Approximate values from a learned model (not calculations)

interface of AlxGa1−xN (x = 0.625) with InxGa1−xN (x = 0.125) grown on ZnO(0001) by ML-HSE06 + SOC (remark: this method failed a lab check) => hole barrier from the first layer into the second -0.4 eV
monoclinic Na2FeIO6 in P2_1/c, No. 14 by ML-HSE06 => electronic permittivity 4.2
tetragonal Ti3O2 in P-42_1c, No. 114, (112) slab by ML-RPBE => adsorption energy of H by RPBE -1.0 eV
amorphous Hf81S19 oxide by ML-r2SCAN with HSE06's shift (remark: a learned potential made the glass; this method failed a lab check) => predicted Tauc gap 5.5 eV